Surrogate-model predictions

Ta2Si (211) [I4/mcm]/B4C (010) [Cm] stack; ML-r2SCAN+rVV10 (remark: this method failed a lab check: work of separation); work of separation 4.76 J/m^2
Ru4Si3 (010) [Pnma]/Ni2In3 (10-10) [P-3m1] stack; ML-r2SCAN+rVV10; work of separation 2.91 J/m^2
Ti3AlC2 (0001) [P6_3/mmc]/MoTe2 (0001) [P6_3/mmc] stack; ML-r2SCAN+rVV10 (remark: this method failed a lab check: work of separation); work of separation 2.09 J/m^2
Fe (110) [Im-3m]/HoMg (100) [Pm-3m] stack; ML-r2SCAN+rVV10; work of separation 2.88 J/m^2
TiSe2 (0001) [P-3m1]/Ti3InN (111) [Pm-3m] stack; ML-r2SCAN+rVV10; work of separation 1.88 J/m^2
PtTe2 (0001) [P-3m1]/HfH2 (101) [I4/mmm] stack; ML-r2SCAN+rVV10; work of separation 1.03 J/m^2
Cmcm HfTe5(010) on P63mc PbI2(0001); ML-r2SCAN+rVV10 (remark: this method failed a lab check: work of separation); work of separation 0.18 J/m^2
Im-3m Nb(110) on Pm-3m CsBr(110); ML-r2SCAN+rVV10 (remark: this method failed a lab check: work of separation); work of separation 0.47 J/m^2
Mo (100) [Im-3m]/CoSi2 (111) [Fm-3m] stack; ML-r2SCAN+rVV10; work of separation 4.6 J/m^2
Ba2OTe (001) [P4/nmm]/MgNb2O6 (110) [Pbcn] stack; ML-r2SCAN+rVV10; work of separation 0.72 J/m^2
ZnTe (110) [F-43m]/NaRhO2 (10-14) [R-3m] stack; ML-r2SCAN+rVV10; work of separation 1 J/m^2
MgB2 (0001) [P6/mmm]/SrPd2 (111) [Fd-3m] stack; ML-r2SCAN+rVV10; work of separation 3.14 J/m^2
YPt2 (111) [Fd-3m]/Y2C (0001) [R-3m] stack; ML-r2SCAN+rVV10; work of separation 3.49 J/m^2
Cmce Ga(100) on Fm-3m Yb(100); ML-r2SCAN+rVV10; work of separation 2.18 J/m^2
Ag(111) on La-ended La2SiO5(010) (X1 oxyorthosilicate structure); ML-r2SCAN+rVV10 (remark: this method failed a lab check: a work of adhesion's change between two substrates); work of separation 0.88 J/m^2
F-43m ZnSe(111)A on Fm-3m SrF2(111); ML-r2SCAN+rVV10; work of separation 0.63 J/m^2
ScNi2 (100) [Fd-3m]/PbTe (100) [Fm-3m] stack; ML-r2SCAN+rVV10 (remark: this method failed a lab check: work of separation); work of separation 1.97 J/m^2
Nb6C5 (11-1) [C2/m]/CuSe2 (010) [Pnnm] stack; ML-r2SCAN+rVV10; work of separation 3.09 J/m^2
Pm-3m SmRh(111) on Pm-3m SrZrO3(110); ML-r2SCAN+rVV10 (remark: this method failed a lab check: work of separation); work of separation 1.78 J/m^2
Fm-3m Ag(111) on P6/mmm TaB2(0001); ML-r2SCAN+rVV10; work of separation 3.11 J/m^2
NiAs (10-11) [P6_3/mmc]/Au (100) [Fm-3m] stack; ML-r2SCAN+rVV10; work of separation 2.22 J/m^2
LaTe (100) [Fm-3m]/BaSi2O5 (100) [Pnma] stack; ML-r2SCAN+rVV10 (remark: this method failed a lab check: work of separation); work of separation 0.64 J/m^2
BaNbO3 (100) [Pm-3m]/HfSiO4 (110) [I4_1/amd] stack; ML-r2SCAN+rVV10 (remark: this method failed a lab check: work of separation); work of separation 1.14 J/m^2
Hf3Si2 (110) [P4/mbm]/CuAu3 (100) [Pm-3m] stack; ML-r2SCAN+rVV10; work of separation 4.16 J/m^2